Surrogate-model predictions for real and hypothetical materials (not first-principles results).

1. monolayer ZrSe3 on Sb(0001): ML-r2SCAN+rVV10 energy per unit area to separate the interface into unrelaxed slabs 0.4 J/m²
2. Sb (0001)/1L MoTe2 contact: ML-r2SCAN+rVV10 energy per unit area to separate the interface into unrelaxed slabs 0.3 J/m²
3. monolayer WS2 on TaC(100): ML-r2SCAN+rVV10 energy per unit area to separate the interface into unrelaxed slabs 0.6 J/m²
4. Au (111)/1L arsenene contact: ML-r2SCAN+rVV10 energy per unit area to separate the interface into unrelaxed slabs 0.8 J/m²